BaSrB4Ru4 (space group I-42m)
functional: ML-r2SCAN meta-GGA
ħω_p: 2.30 eV

Ba3MgNb2O9 (space group P-3m1), Ba-site La (LaBa)
functional: ML-DD-RSH-CAM
remark: further charges may be stable
(1+/0) thermodynamic transition level above the valence band edge: 4.82 eV

Be2Fe on Cd2SeTe(001)
functional: ML-r2SCAN meta-GGA
interface energy: 1.65 J m⁻²

Ga2Te5 (space group C2/m)
functional: ML-HSE06 hybrid DFT
electronic part of the relative permittivity (εel): 11.9

HfOs/Si(100) Schottky junction, with S segregation
functional: ML-r2SCAN with HSE06 band edges
remark: this method failed a lab check
Schottky barrier Φn: 0.29 eV

CaNiIn3 (space group Pnma)
functional: ML-r2SCAN meta-GGA
ħω_p: 3.85 eV

Tl4GeI6 (space group P4/mnc)
functional: ML-HSE06 hybrid DFT
predicted bandgap energy: 2.16 eV

amorphous Au42Nb58 at 2.318 g/cm³
functional: ML-r2SCAN+rVV10
remark: a learned potential made the glass
E-modulus: 117 GPa